ML estimates (not calculations):

AgLi5Sb2 (P-4m2) / ML-HSEsol / predicted bandgap: 0.99 eV
Ra4BaThLa2O12 (P-1) / ML-DFT-HSE06 / predicted bandgap: 0.51 eV
Ga3TaHfLa3N (P-1) / ML-DFT-HSE06 / predicted bandgap: 0.00 eV
Al24Ge5TcO48 (P2/m) / ML-DFT-HSE06 / predicted bandgap: 3.12 eV
Ti3Ba5TeSe4S9 (P2_1/m) / ML-DFT-HSE06 / predicted bandgap: 2.00 eV
Ca7BrClF12 (P-6) / ML-DFT-HSE06 / predicted bandgap: 7.30 eV
NiFeVNbTe8 (P-6) / ML-DFT-HSE06 / predicted bandgap: 0.00 eV
Si39N41 (Cm) / ML-DFT-HSE06 / predicted bandgap: 0.93 eV
ZrSm2PbO7 (P2/c) / ML-DFT-HSE06 (remark: 4f levels left out) / predicted bandgap: 3.48 eV
GaCdMgSi2N5 (P1) / ML-DFT-HSE06 / predicted bandgap: 3.73 eV
C12H10Na2O6P2 (I-42d) / ML-DFT-HSE06 / predicted bandgap: 4.68 eV
Ni13SnAs2Pt2 (I-4m2) / ML-DFT-HSE06 / predicted bandgap: 0.00 eV
BaLi2Se2 (P-3m1) / ML-DFT-HSE06 / predicted bandgap: 3.34 eV
CsMnRuOF7 (I222) / ML-DFT-HSE06 / predicted bandgap: 2.22 eV
Be3ZnCu8O16 (P-4m2) / ML-DFT-HSE06 / predicted bandgap: 1.64 eV
BaClF (P4/nmm) / ML-DFT-HSE06 / predicted bandgap: 7.01 eV